Machine-learning estimates, not calculations

Within ML-predicted r2SCAN+rVV10, cubic LaSn3(100)/hexagonal WC(10-10) is found to have a work of separation of 2.6 J/m².
tetragonal Fe2B(211)/cubic ScSb(100) was studied in ML-predicted r2SCAN+rVV10, where its work of separation equals 2.04 J/m².